a-Al0.52Si0.48OxNy (N/(N+O) = 0.28) was studied in ML-r²SCAN with HSE06's shift (remark: a learned potential made the glass; this method failed a lab check), where its index of refraction at 633 nm equals 1.730. Within ML-r²SCAN with HSE06's shift, amorphous Hf80Y20 oxynitride with 25% N (remark: a learned potential made the glass; this method failed a lab check) is found to have an index of refraction at 633 nm of 2.256. amorphous Ta66Y28Ti6 oxide was studied in ML-r²SCAN with HSE06's shift (remark: a learned potential made the glass; this method failed a lab check), where its index of refraction at 633 nm equals 2.087. a-Si–N (40 at.% Si and 60 at.% N, density 2.884 g/cm³) was studied in ML-r²SCAN with HSE06's shift (remark: a learned potential made the glass; this method failed a lab check), where its index of refraction at 633 nm equals 2.073. Within ML-r²SCAN with HSE06's shift, a-Sr0.37Ti0.36Zr0.27O1.63 (remark: a learned potential made the glass; this method failed a lab check) is found to have an index of refraction at 633 nm of 2.025. Within ML-r²SCAN with HSE06's shift, a-Si0.52Zr0.35Y0.13O1.935 (remark: a learned potential made the glass; this method failed a lab check) is found to have an index of refraction at 633 nm of 1.787. a-Ta0.78Bi0.13Nb0.09O2.37 was studied in ML-r²SCAN with HSE06's shift (remark: a learned potential made the glass; this method failed a lab check), where its index of refraction at 633 nm equals 2.152. Within ML-r²SCAN with HSE06's shift, a-Al0.53In0.47O1.5 (remark: a learned potential made the glass; this method failed a lab check) is found to have an index of refraction at 633 nm of 1.875. a-Ti0.38Mg0.25Zr0.2Ta0.17O1.835 was studied in ML-r²SCAN with HSE06's shift (remark: a learned potential made the glass; this method failed a lab check), where its index of refraction at 633 nm equals 2.156. a-Hf0.49Si0.32Ca0.19O1.81 was studied in ML-r²SCAN with HSE06's shift (remark: a learned potential made the glass; this method failed a lab check), where its index of refraction at 633 nm equals 1.832. Within ML-r²SCAN with HSE06's shift, a-N0.38H0.34Si0.28 (density 2.522 g/cm³) (remark: a learned potential made the glass; this method failed a lab check) is found to have an index of refraction at 633 nm of 1.971. Within ML-r²SCAN with HSE06's shift, amorphous Si85La15 oxide (remark: a learned potential made the glass; this method failed a lab check) is found to have an index of refraction at 633 nm of 1.563. Within ML-r²SCAN with HSE06's shift, a-B0.37Al0.36Si0.16K0.11O1.47 (remark: a learned potential made the glass; this method failed a lab check) is found to have an index of refraction at 633 nm of 1.499. Within ML-r²SCAN with HSE06's shift, a-La0.51Ti0.4Ge0.09O1.745 (remark: a learned potential made the glass; this method failed a lab check) is found to have an index of refraction at 633 nm of 2.106. Within ML-r²SCAN with HSE06's shift, a-Ta0.69Ba0.31O2.035 (remark: a learned potential made the glass; this method failed a lab check) is found to have an index of refraction at 633 nm of 1.957. Within ML-r²SCAN with HSE06's shift, a-Zn0.59Ge0.41O1.41 (remark: a learned potential made the glass; this method failed a lab check) is found to have an index of refraction at 633 nm of 1.880.